Surrogate-model predictions

surrogate HSE06 run on alpha-GaN, Mn interstitial beside substitutional Al on the Ga sublattice (remark: shallow levels aren't counted) finished: thermodynamic +2/+1 level above the valence band = 1.62 eV
ML-HSE06 run on monoclinic ZrO2, substitutional Sr on the Zr site next to Be occupying one Zr site finished: energy lowering upon pairing, Be_Zr(0) + Sr_Zr(-2) → Be_Zr–Sr_Zr(-2) = 1.71 eV
surrogate HSE06 run on bixbyite Y2O3, first-neighbour pair formed by substitutional N on the O site and a single Ti atom replacing Y finished: pair binding energy for a Fermi level at mid-gap = 1 eV
ML-predicted r2SCAN run on CdTe in F-43m, Pd migration by the interstitial mechanism, zinc-blende, charge +2 finished: energy barrier for diffusion (excluding formation) = 0.77 eV
estimated r2SCAN run on Ge in Fd-3m, -2 state of interstitial O atoms, diamond-cubic finished: rate-limiting migration barrier = 1.38 eV
ML-estimated r2SCAN run on Ga2O3 in C2/m, interstitial Se atom, q = +2, β-phase finished: diffusion barrier = 0.65 eV
ML-estimated HSE06 run on InGaZnO4 in P2/m, Mg_In-Na_In pair, an ordered alloy (remark: shallow levels aren't counted) finished: -1/-2 level, VBM-referenced = 1.03 eV
surrogate HSE06 run on bromellite (BeO), S at a site normally held by O and one Fe atom in an interstitial position side by side (remark: shallow levels aren't counted) finished: thermodynamic +2/+1 level above the valence band = 3.7 eV
estimated HSE06 run on HfZrO4 in Pc, Hf vacancy beside Sr on the Hf site, an ordered alloy (remark: shallow levels aren't counted) finished: 0/-2 transition level relative to the CBM (downward) = 4.08 eV
surrogate HSE06 run on rhombohedral LaAlO3, Hf on La's site next to Ta on Al's site (remark: shallow levels aren't counted) finished: thermodynamic +2/+1 level above the valence band = 4.49 eV
ML-estimated HSE06 run on wurtzite AlN, Br on N's site next to Si on Al's site finished: binding energy (attraction positive) for Br_N(0) + Si_Al(-1) → Br_N–Si_Al(-1) = 1.52 eV
ML-predicted HSE06 run on beta-Si3N4 in P63/m, Al on Si's site next to Al on Si's site (remark: shallow levels aren't counted) finished: ε(+1/0) referenced to the valence band edge = 0.02 eV
ML-estimated HSE06 run on ZB InP, Na at an In site paired with Na in place of one In atom (remark: shallow levels aren't counted) finished: transition level for 0/-1 relative to the VBM = 0.36 eV
surrogate HSE06 run on α-quartz SiO2, nearest-neighbour configuration of Al at a site normally held by Si and Fe at an interstitial site finished: binding energy (positive if they attract) (Fermi level at the conduction band's bottom) = 0.11 eV
estimated HSE06 run on HfO2 in Pca21, 1NN complex of a single Hf vacancy with Lu substituting for Hf (remark: shallow levels aren't counted) finished: thermodynamic -2/-3 level above the valence band = 2.02 eV
ML-predicted HSE06 run on h-BN, Li_B-H_i pair finished: binding energy (positive if they attract) (Li_B(-2) + H_i(+1) → Li_B–H_i(-1)) = 4.76 eV
estimated HSE06 run on zinc-blende GaP, extra Cr atom between lattice sites paired with the I-on-P substitution at nearest-neighbour distance finished: binding energy (positive if they attract) (I_P(+2) + Cr_i(+1) → I_P–Cr_i(+3)) = -0.7 eV
estimated HSE06 run on zinc-blende BAs, Sn in place of one B atom paired with interstitial As finished: binding energy of the pair in charge state +2 = -0.53 eV
ML-predicted HSE run on 4H-SiC in P63mc, Au on C's site next to vanadium (V, which isn't a vacancy) on Si's site (remark: shallow levels aren't counted) finished: charge-state transition level (-/2-) referenced to the VBM = 2.28 eV
surrogate HSE06 run on fluorite CaF2, O substituting for F as a nearest neighbour of Ga occupying one Ca site (remark: shallow levels aren't counted) finished: E(+2/+1) − E_VBM = 1.68 eV
ML-predicted HSE06 run on ceria (CeO2), complex of substitutional Ga on the Ce sublattice and Se substituting for O (remark: shallow levels aren't counted) finished: ε(+7/+5) − E_V = 0.43 eV
surrogate r2SCAN run on SnO in P4/nmm, S migration by the interstitial mechanism, tetragonal, charge -2 finished: rate-limiting migration barrier = 0.74 eV
surrogate HSE06 run on zinc-blende AlAs, fluorine in place of one arsenic atom next to a hafnium atom occupying an aluminum site finished: energy gain upon F_As(-2) + Hf_Al(+1) → F_As–Hf_Al(-1) = 1.81 eV
ML-predicted HSE06 run on bixbyite In2O3 in Ia-3, beryllium in place of one indium atom paired with niobium replacing an indium atom finished: complex binding energy with E_F at mid-gap = 1.03 eV